Estimated by a model fitted to DFT

ML-r²SCAN+rVV10 predicts that the ErAs(100)/HfC(100) interface has a work of interfacial separation of 1.17 J/m2.

ML-r²SCAN+rVV10 predicts that the Ta6S(001)/W2C(010) interface has a work of interfacial separation of 5.82 J/m2.